| crystal | space group | method | estimated band gap E$_g$ [eV] |
|---|---|---|---|
| Ga5 Pd7 Y1 | No. 44 | ML-r2SCAN meta-GGA | 0.00 |
| C$_{19}$H$_{17}$NS$_2$ | No. 2 | ML-r²SCAN+rVV10 | 2.38 |
| B3 Ge2 Hf15 N10 | No. 12 | ML-r2SCAN meta-GGA | 0.00 |
| Co1 Mn1 Ni2 Tc2 | No. 8 | ML-r²SCAN+rVV10 | 0.00 |